Surrogate-model predictions

Q: What does ML-r2SCAN+rVV10 give for lutetium pyrosilicate (010) with a tantalum diboride (10-11) overlayer (remark: this method failed a lab check: work of separation)?
A: The separation work is 0.83 J/m2.

Q: What does ML-r2SCAN+rVV10 give for digallium pentatelluride (121) with a vanadium nitride (100) overlayer (remark: this method failed a lab check: work of separation)?
A: The separation work is 0.79 J/m2.

Task: estimate the ML-r2SCAN+rVV10 result for Cu₃Al (100) with a LiGa (111) overlayer.
Answer: separation work 1.54 J/m2

Q: What does ML-r2SCAN+rVV10 give for triiron aluminide (100) with a TaMoN (001) overlayer?
A: The separation work is 2.61 J/m2.